Surrogate-model predictions for possibly hypothetical materials (not simulated directly)

We ran ML-r²SCAN on Ge4Te (Cmcm) and found that its electrical resistivity at 300 K is 56 μΩ cm. When a (0001)-oriented SrCaSn surface (P63/mmc) is calculated with ML-r²SCAN, the *H2O adsorption energy ΔE from r2SCAN is -0.89 eV. We ran ML-r²SCAN+rVV10 on ML Bi2Te3 on a Pt (100) electrode and found that its unrelaxed interfacial cleavage energy is 2.55 J/m². When ML GaSe on a PtTe electrode is calculated with ML-r²SCAN+rVV10, the unrelaxed interfacial cleavage energy is 0.28 J/m². When Os on V's site in Na2Sr8V4SeO22 (P21/c) (in the growth that favours it most) is calculated with ML-r²SCAN with HSE06 band edges (remark: further charges may be stable), the formation energy (EF = Eg/2) is 1.29 eV. When HfCoPdZn (I-4m2) is calculated with ML-r²SCAN, the elastic shear modulus is 65 GPa. When Pm-3m LaZn(111) on Pnma NiGe(001), fit 2 is calculated with ML-r²SCAN+rVV10 (remark: this method failed a lab check), the separation work is 2.88 J/m². When PtCu2Ag (Cmmm) is calculated with ML-r²SCAN, the plasma frequency is 6.89 eV. When CrB-type NiB (010)/fcc Cu (100), lattice match 4 is calculated with ML-r²SCAN+rVV10 (remark: this method failed a lab check), the separation work is 3.04 J/m². We ran ML-r²SCAN on the SiGe (001)–RhSn2 interface and found that its areal energy density of the interface is 0.74 J/m². We ran ML-r²SCAN+rVV10 on amorphous P2O5–SrO–Al2O3 (27.1 mol% P2O5, 49.6 mol% SrO, 23.3 mol% Al2O3) (remark: a learned potential made the glass) and found that its elastic modulus is 60 GPa. We ran ML-r²SCAN on a (10-14)-oriented Bi4SeRu2 surface (R-3m) and found that its WF is 4.07 eV. When KVO3 (Cc) is calculated with ML-r²SCAN+rVV10, the elastic shear modulus is 18.6 GPa. We ran ML-r²SCAN+rVV10 on TiO2 (100) [P42/mnm]/tetragonal Bi2O2Te (101) (remark: this method failed a lab check) and found that its separation work is 0.34 J/m². When MgAl6FePd24 (P63/mmc) is calculated with ML-r²SCAN, the predicted bandgap is 0.00 eV. We ran ML-r²SCAN+rVV10 with HSE06 band edges on ML MoSi2N4 on a Pb (111) electrode (remark: this method failed a lab check) and found that its Schottky barrier height for electrons is 0.11 eV. When N on O's site in Zn2SnO4 (Imma) is calculated with ML-r²SCAN with HSE06 band edges (remark: further charges may be stable), the E(0/−) - E_VBM is 1.53 eV. When Ac5Sb2Cl9 (P-1) is calculated with ML-HSE, the predicted bandgap is 1.87 eV. When amorphous Si24Ge7S69 is calculated with ML-r²SCAN (remark: a learned potential made the glass), the dielectric constant κ (static) is 4.82. We ran ML-r²SCAN+rVV10 with HSE06 band edges on the cubic InP (100)/monoclinic Bi2O3 (010) interface, lattice match 2 and found that its valence-band edge of InP above that of Bi2O3 is 1.23 eV. When Te migration by the interstitial mechanism in BaSrTe2 (R-3m) (path: the easiest) is calculated with ML-r²SCAN+rVV10 on a learned potential's paths, the migration energy is 0.22 eV. We ran ML-r²SCAN+rVV10 on CsNaCu2P2Se6 (P21/c) and found that its electron band mass is 0.88 m_0. We ran ML-r²SCAN on Mg24NbIn6Pd (P-3m1) and found that its predicted bandgap is 0.00 eV. We ran ML-r²SCAN on PbGa3O6 (R-3) and found that its elastic shear modulus is 65 GPa.